Approximate values: calculated results with some random noise added.

Question: For interstitial Mn diffusion in tetragonal strontium titanium trioxide (q = +3, unpaired electrons: 4), what is the migration barrier (in all three dimensions) in approximate DFT-r2SCAN? Answer: 1.6 eV.
Entry for interstitial Cr diffusion in zinc-blende indium monophosphide (q = +1, unpaired electrons: 5): approximate DFT-HSE06 migration barrier (in all three dimensions) = about 0.79 eV.
Here the migration barrier (within the (0 0 1) plane) for the Ga–vacancy pair moving on the La sublattice in hexagonal lanthanum sesquioxide (q = -3) is given by approximate DFT-r2SCAN as about 1.06 eV.
At the approximate DFT-r2SCAN level, the migration barrier (within the (0 0 1) plane) for interstitial W diffusion in wurtzite aluminium nitride (q = +2, unpaired electrons: 2) is 2.10 eV.
The migration barrier (along [0 0 1]) for H migration by the interstitial mechanism in Si3N4 (P63/m, β-phase, charge -1), according to approximate DFT-r2SCAN, is about 0.4 eV.
With the approximate DFT-HSE06 functional, the migration barrier (within the (0 0 1) plane) for the As–vacancy pair moving on the Si sublattice in 4H-carborundum (q = -2, unpaired electrons: 1) works out to about 2.70 eV.
